Machine-learning estimates, not calculations

With surrogate r2SCAN+rVV10, we obtain for TaB₂(101̄1)/PaAs₂(001) a work of separation of 1.6 J/m².

Calculations on P6/mmm BaAg5(10-10) on P6/mmm LaGa2(0001) with surrogate r2SCAN+rVV10 yield a work of separation of 1.9 J/m².

With surrogate r2SCAN+rVV10, we obtain for R-3m SrSn2As2(0001) on Cmcm CaPtO3(010) (remark: this method failed a lab check: work of separation) a work of separation of 0.8 J/m².

With surrogate r2SCAN+rVV10, we obtain for Ni(100)/HfS₃(001) (remark: this method failed a lab check: work of separation) a work of separation of 2.3 J/m².

Calculations on HfTe₂(0001)/TiIr₃(111) with surrogate r2SCAN+rVV10 yield a work of separation of 1.3 J/m².

With surrogate r2SCAN+rVV10, we obtain for the Hf(0001)/InTaO₄(010) (wolframite structure) interface (remark: this method failed a lab check: a work of adhesion's change between two substrates) a work of separation of 3.3 J/m².

Calculations on I41/amd Sn(100) on P-3m1 NiTe2(0001) with surrogate r2SCAN+rVV10 yield a work of separation of 0.7 J/m².

Calculations on Ho(0001)/Sr₄As₂O(001) with surrogate r2SCAN+rVV10 (remark: this method failed a lab check: work of separation) yield a work of separation of 1.1 J/m².